{"compound": "CaLuSi2", "space_group": "Pmmn, no. 59", "method": "ML-r2SCAN meta-GGA", "bulk modulus [GPa]": 72}